Surrogate-model predictions

Crystal & Theory & Remark & Interfacial work of separation [J/m^2] \\
\hline
P63/mmc Ti3SiC2(0001) on Fd-3m LuRh2(110) & surrogate r²SCAN+rVV10 & - & 5.24 \\
Fm$\bar{3}$m CoSi$_2$(110) deposited on Fddd Sc$_2$Se$_3$(001) & surrogate r²SCAN+rVV10 & this method failed a lab check: work of separation & 1.23 \\
Fm-3m Au(110) on Pm-3m BaNbO3(100) & surrogate r²SCAN+rVV10 & - & 1.82 \\
Cu$_3$Au(111) on VC(110) (rock salt type) & surrogate r²SCAN+rVV10 & this method has passed no lab check, and failed one on pairs that react & 3.39 \\
Pm$\bar{3}$m SrHg(100) deposited on C2/m Nb$_2$Se(001) & surrogate r²SCAN+rVV10 & - & 1.28 \\
P4/mbm V$_3$B$_2$(110) deposited on P6/mmm TiB$_2$(10$\bar{1}$1) & surrogate r²SCAN+rVV10 & - & 5.43 \\
Pnma NiSi(111) on Fm-3m Ag(100) & surrogate r²SCAN+rVV10 & - & 2.41 \\
P6$_3$/mmc NiAs(10$\bar{1}$0) deposited on P$\bar{4}$2$_1$m BaS$_3$(001) & surrogate r²SCAN+rVV10 & this method failed a lab check: work of separation & 0.68 \\
Pm$\bar{3}$n Mo$_3$Ge(100) deposited on Pm$\bar{3}$m TbMg(100) & surrogate r²SCAN+rVV10 & - & 3.09 \\
P$\bar{3}$1m Ta$_2$N(0001) deposited on P6$_3$/mmc K$_3$Sb(0001) & surrogate r²SCAN+rVV10 & this method failed a lab check: work of separation & 1.1 \\
Pm$\bar{3}$m Sc$_3$InN(100) deposited on R$\bar{3}$ ScCl$_3$(0001) & surrogate r²SCAN+rVV10 & this method failed a lab check: work of separation & 0.55 \\
Pm$\bar{3}$n Nb$_3$Pt(100) deposited on Im$\bar{3}$m Na(100) & surrogate r²SCAN+rVV10 & - & 1.45 \\